Values estimated by a neural network for known or invented materials (not calculations)

ML-r2SCAN+rVV10 gives Be8S7Se (space group F-43m) (at 300 K) a lattice thermal conductivity in 100 nm grains of 25.1 W/(m K).

ML-r²SCAN predicts that monoclinic Rb2CN2 (space group C2/m) (at 300 K) has a lattice thermal conductivity in 100 nm grains of 1.18 W/(m K).

ML-r2SCAN+U gives monoclinic BaCr(VO4)2 (space group C2/m) (at 300 K) a lattice thermal conductivity in 100 nm grains of 2.09 W/(m K).

ML-r2SCAN+U gives rhombohedral Mn2ScBiO6 (space group R3) (at 300 K) a lattice thermal conductivity in 100 nm grains of 2.51 W/(m K).

ML-r²SCAN gives Sr4HfTiO8 (space group P4/mbm) (at 300 K) a lattice thermal conductivity in 100 nm grains of 2.29 W/(m K).

ML-r2SCAN+rVV10 predicts that rhombohedral Cd3YLaS6 (space group R-3c) (at 300 K) has a lattice thermal conductivity in 100 nm grains of 0.85 W/(m K).

ML-r²SCAN gives monoclinic Li5VO5 (space group C2/c) (at 300 K) a lattice thermal conductivity in 100 nm grains of 3.60 W/(m K).

ML-r2SCAN+rVV10 predicts that RbAgThS3 (space group Cmcm) (at 300 K) has a lattice thermal conductivity in 100 nm grains of 1.44 W/(m K).